Learned estimates of DFT results for known or invented materials

1. orthorhombic antiperovskite Ba3SiO(100) surface, from the bulk band edges: ML-r2SCAN+rVV10 ionization potential (IP) 1.75 eV
2. melt-quenched amorphous Si0.4Al0.28B0.17Zr0.15O1.775: ML-r2SCAN+rVV10 (remark: a learned potential made the glass) Young's modulus of elasticity 76 GPa
3. CaF2·6H2O(10-10) surface (space group P321, no. 150), from the bulk band edges: ML-HSE06 ionization potential (IP) 8.24 eV
4. Ca4Au3Al (space group Pmm2, no. 25), neutral point defect V_Ca, Ca-rich: ML-r2SCAN formation enthalpy 2.02 eV
5. Fm-3m Na2S(110) on F-43m ScAuSn(110): ML-r2SCAN+rVV10 with HSE06 band edges VBM of Na2S relative to ScAuSn -3.40 eV
6. PdReN2 (space group P-6m2, no. 187): ML-r2SCAN plasma energy 4.44 eV
7. ZrTe2–single-layer Bi2Te3 interface: ML-r2SCAN+rVV10 with HSE06 band edges (remark: this method failed a lab check) barrier height ΦBn -0.07 eV
8. HfSn contact to CdSe(10-10): ML-r2SCAN with HSE06 band edges (remark: this method failed a lab check) barrier height ΦBn -0.26 eV
9. CeO2(110) (fluorite structure)/Al(111) interface: ML-r2SCAN+rVV10 (remark: this method failed a lab check) reversible work per unit area to separate the interface into two free surfaces 1.99 J/m²
10. melt-quenched amorphous Ti0.61Hf0.33Al0.06O1.97: ML-r2SCAN with HSE06's shift (remark: a learned potential made the glass; this method failed a lab check) predicted optical gap E_opt from Tauc extrapolation 4.14 eV
11. KNiTa3O9 (space group R32, no. 155): ML-r2SCAN+U hole effective mass mp* 4.4 mₑ
12. C10H4Ir2O3 (space group P1, no. 1): ML-r2SCAN+rVV10 conduction-band effective mass 3.0 mₑ
13. YSnPb4O7 (space group Pm-3n, no. 223): ML-PBEsol predicted bandgap 0.00 eV
14. La8GdV7O32(-111) surface (space group P1, no. 1): ML-r2SCAN surface energy per unit area 0.63 J/m²
15. Sr20Ag33 (space group Cm): ML-r2SCAN+rVV10 shear modulus 16.6 GPa
16. Ca0.5Pb0.5ZrO3/KTa0.75Nb0.25O3 interface on a (001) SrHf0.5Ge0.5O3 substrate: an ML model of a dielectric-dependent hybrid with spin–orbit coupling (remark: this method failed a lab check) VBM of Ca0.5Pb0.5ZrO3 relative to KTa0.75Nb0.25O3 1.13 eV
17. TaV3Se8 (space group R-3m, no. 166): ML-PBEsol with spin–orbit coupling room-temperature resistivity 133 μΩ·cm
18. Cr2Ni3Al3 (space group Immm, no. 71): ML-r2SCAN plasma energy 2.80 eV
19. Cs2NaTbCl6 (space group Fm-3m, no. 225), point defect Cl_i: ML-HSE06 (remark: further charges may be stable; 4f levels left out) (+1/0) CTL above the VBM 1.56 eV
20. melt-quenched amorphous Zn0.63Ge0.29Sn0.08O1.37: ML-r2SCAN+rVV10 (remark: a learned potential made the glass) Young's modulus of elasticity 88 GPa
21. melt-quenched amorphous In0.2C0.11N0.4H0.29 (2.713 g/cc): ML-r2SCAN (remark: a learned potential made the glass) dielectric constant κ (static) 13.1
22. TbB8W18C5 (space group P312): ML-r2SCAN plasma energy 2.86 eV
23. La5Al7(11-1) surface (space group C2/m, no. 12): ML-r2SCAN E_vac − EF 2.93 eV
24. InAs covered by a-Mg0.5Si0.5O1.29N0.14: ML-r2SCAN with hybrid band edges (remark: a learned potential made the glass; this method failed a lab check) CBM of Mg0.5Si0.5O1.29N0.14 relative to InAs 3.98 eV